Machine-learning estimates, not calculations

| crystal | functional | remark | work of separation [J/m²] |
|---|---|---|---|
| P3121 IrGe4(10-10) on Pnma Pt3Ge2(001) | ML-estimated r2SCAN+rVV10 | - | 2.1 |
| P4$_2$/mnm RuIn$_3$(001) with a Fm$\bar{3}$m CaTe(100) overlayer | ML-estimated r2SCAN+rVV10 | - | 0.5 |
| P63/mmc Ta2AlC(0001) on I41md TaP(103) | ML-estimated r2SCAN+rVV10 | - | 4.3 |
| I4$_1$/amd LuPO$_4$(110) with a P4/mmm MnPt(101) overlayer | ML-estimated r2SCAN+rVV10 | this method failed a lab check: work of separation | 0.9 |
| P6/mmm LaCu2(0001) on P-3m1 La2O3(01-11) | ML-estimated r2SCAN+rVV10 | this method failed a lab check: work of separation | 1 |
| C2/m MnPS$_3$(001) with a Pmmn Ag$_3$Sn(100) overlayer | ML-estimated r2SCAN+rVV10 | this method failed a lab check: work of separation | 0.4 |
| P6$_3$mc AlN(11$\bar{2}$0) with a Pm$\bar{3}$m ZrRh$_3$(110) overlayer | ML-estimated r2SCAN+rVV10 | this method failed a lab check: work of separation | 2.5 |
| Pnma YFeO$_3$(001) with a Fm$\bar{3}$m PrH$_2$(110) overlayer | ML-estimated r2SCAN+rVV10 | this method failed a lab check: work of separation | 2.3 |
| P6$_3$/mmc Re(10$\bar{1}$1) with a P2$_1$3 PdGa(110) overlayer | ML-estimated r2SCAN+rVV10 | - | 3.9 |
| R$\bar{3}$ NiTiO$_3$(0001) with a P$\bar{3}$m1 Ni$_2$In$_3$(0001) overlayer | ML-estimated r2SCAN+rVV10 | this method failed a lab check: work of separation | 1.3 |
| Cmcm CaTi$_2$O$_4$(010) with a Cmcm NbB(010) overlayer | ML-estimated r2SCAN+rVV10 | - | 4 |
| Pnma SrY$_2$O$_4$(100) with a P6$_3$/mmc Lu(0001) overlayer | ML-estimated r2SCAN+rVV10 | this method failed a lab check: work of separation | 1.7 |
| F$\bar{4}$3m BeS(110) with a P3$_1$21 GeO$_2$(10$\bar{1}$1) overlayer | ML-estimated r2SCAN+rVV10 | - | 0.8 |
| Zr(0001)–Si-ended La$_2$SiO$_5$(010) interface | ML-estimated r2SCAN+rVV10 | this method failed a lab check: a work of adhesion's change between two substrates | 1.6 |
| Fm$\bar{3}$m SnF$_3$(100) with a Pm$\bar{3}$m TmIn$_3$(110) overlayer | ML-estimated r2SCAN+rVV10 | this method failed a lab check: work of separation | 1.9 |
| P6$_3$/mmc Ru$_2$B$_3$(10$\bar{1}$2) with a Fm$\bar{3}$m Ag(100) overlayer | ML-estimated r2SCAN+rVV10 | - | 2.8 |
| Fd$\bar{3}$m LiGa(111) with a P6$_3$/mmc Zr(10$\bar{1}$1) overlayer | ML-estimated r2SCAN+rVV10 | - | 2 |
| Pa$\bar{3}$ PtAs$_2$(100) with a P6$_3$mc InN(11$\bar{2}$0) overlayer | ML-estimated r2SCAN+rVV10 | - | 2.6 |
| I4/m Zr$_5$Te$_4$(100) with a P6$_3$/mmc NiAs(10$\bar{1}$1) overlayer | ML-estimated r2SCAN+rVV10 | - | 1.1 |
| I4/m Ti$_4$O$_5$(101) with a P6$_3$/mmc Mg(10$\bar{1}$0) overlayer | ML-estimated r2SCAN+rVV10 | - | 2.1 |
| Pnnm Pd$_2$B(101) with a P6$_3$/mmc Pt$_2$B(0001) overlayer | ML-estimated r2SCAN+rVV10 | - | 3.4 |
| F$\bar{4}$3m InP(100) with a Pm$\bar{3}$m HoMg(100) overlayer | ML-estimated r2SCAN+rVV10 | this method failed a lab check: work of separation | 3.2 |
| Fm$\bar{3}$m ScSb(100) with a C2/m Hf$_2$Te(001) overlayer | ML-estimated r2SCAN+rVV10 | - | 0.9 |
| Zn(0001)–OsB$_2$(110) interface | ML-estimated r2SCAN+rVV10 | this method has passed no lab check, and failed one on pairs that react | 2 |
| Fm$\bar{3}$m Pd(100) with a P4/mbm V$_3$B$_2$(100) overlayer | ML-estimated r2SCAN+rVV10 | - | 5.1 |
| P6$_3$/mmc BN(0001) with a Pnnm CaBr$_2$(110) overlayer | ML-estimated r2SCAN+rVV10 | - | 0.2 |
| I4/mmm TiAl3(001) on Pnma YCuS2(100) | ML-estimated r2SCAN+rVV10 | this method failed a lab check: work of separation | 1.3 |
| AgMg(110) on InTaO4(−111) (wolframite structure) | ML-estimated r2SCAN+rVV10 | this method failed a lab check: a work of adhesion's change between two substrates | 1.4 |
| P6/mmm NbAu$_2$(11$\bar{2}$0) with a Fm$\bar{3}$m ThN(100) overlayer | ML-estimated r2SCAN+rVV10 | - | 2.8 |
| Pm-3m SrMg(111) on P-3m1 MgBr2(0001) | ML-estimated r2SCAN+rVV10 | this method failed a lab check: work of separation | 0.3 |
| P$\bar{3}$m1 Ho$_2$O$_2$Se(0001) with a Pm$\bar{3}$m TmIn$_3$(100) overlayer | ML-estimated r2SCAN+rVV10 | this method failed a lab check: work of separation | 1.2 |
| R$\bar{3}$m TlBiTe$_2$(0001) with a Pbcn W$_2$C(010) overlayer | ML-estimated r2SCAN+rVV10 | this method failed a lab check: work of separation | 1.4 |